Surrogate-model predictions

| Crystal | Case | Theory | Result |
|---|---|---|---|
| CuAu-I ordered InGaAs2 | complex of an aluminum atom occupying an indium site and silicon on the indium site, an ordered alloy | ML-predicted HSE06 | binding energy (positive if they attract) (Fermi level at the valence band's top) -0.08 eV |
| Hf0.5Zr0.5O2 in hafnia's polar orthorhombic form, with Hf and Zr in alternate (001) planes | Be on the Zr site next to a V_Zr vacancy | ML-estimated HSE06 | binding energy (attraction positive) for Be_Zr(-2) + v_Zr(-2) → Be_Zr–v_Zr(-4) 0.55 eV |